Estimated by a model fitted to DFT

Q: What does ML-estimated HSE06 give for a pair made of an As substitutional on Zr and a N substitutional on O (As_Zr–N_O) in baddeleyite (ZrO2)?
A: The binding energy of the complex ((As_Zr-N_O)⁺⁴ from As_Zr⁺¹ + N_O⁺³, positive = bound) is 1.26 eV.

Q: What does ML-predicted HSE06 give for Re on Al's site next to Sr on Al's site in theta-Al2O3 (C2/m) (remark: shallow levels aren't counted)?
A: The (+2/+1) level's depth below the conduction band minimum is 6.27 eV.

Task: estimate the ML-estimated HSE06 result for a pair made of a Sc substitutional on Si and interstitial Cl (Sc_Si–Cl_i) in 4H-SiC.
Answer: binding energy of the complex ((Sc_Si-Cl_i)⁰ from Sc_Si⁻¹ + Cl_i⁺¹, positive = bound) 1.11 eV

Task: estimate the surrogate HSE06 result for a pair made of a Mg substitutional on Hf and interstitial Ni (Mg_Hf–Ni_i) in monoclinic HfO2 (remark: shallow levels aren't counted).
Answer: (0/-1) level relative to the valence band maximum 2.85 eV